{"compound": "Al3 Dy5 O12", "space_group": "Ia3̄d, No. 230", "system": "point defect Cl_O, at the defect's most favorable μ limit", "method": "ML-r2SCAN with HSE06 band edges", "remark": "further charges may be stable", "charge-state -1 formation energy (EF at the VB maximum) [eV]": 8.6}
{"compound": "gallium selenide (GaSe)", "space_group": "R3m, No. 160", "system": "point defect Hᵢ, at the defect's most favorable μ limit", "method": "ML-r2SCAN+rVV10 with HSE06 band edges", "remark": "further charges may be stable", "charge-state -1 formation energy (EF at the VB maximum) [eV]": 2.7}